Neural-network predictions

Q: What does ML-r²SCAN+rVV10 give for amorphous Si51B43H6 at 2.315 g/cm³ (remark: a learned potential made the glass; the potential biases the coordination)?
A: The average coordination number is 4.8.

Q: What does ML-r²SCAN give for In₃Au₄AgCa₂ in P-4m2, No. 115?
A: The interband contribution to ε_2 at 1.25 eV is 24.4.

Task: estimate the ML-r²SCAN+U result for In₂ReO₈ in Cm, No. 8.
Answer: zone-center wavenumber ν_LO of the highest longitudinal mode 1098 cm-1

Task: estimate the ML-r²SCAN+rVV10 result for TaIr₃(110) with an AuSn₄(001) overlayer, coincidence cell 2.
Answer: shortest film–substrate distance 2.65 Å

Task: estimate the ML-r²SCAN+rVV10 result for LaBO₃(101) with an AlF₃(01-12) overlayer.
Answer: interfacial dipole 2.21 eV

Task: estimate the ML-r²SCAN result for Y2MgGeC in P4/mmm.
Answer: modulus of elasticity in tension 180 GPa

Q: What does ML-r²SCAN+rVV10 give for MnN₂S₂ in C2/m, No. 12?
A: The energy of cohesion is 4.30 eV per atom.

Task: estimate the ML-r²SCAN result for a neutral S vacancy in Y₂MoS₂O₁₄Te₂ in P-1, No. 2 (S-rich limit).
Answer: formation energy of the unrelaxed defect 13.3 eV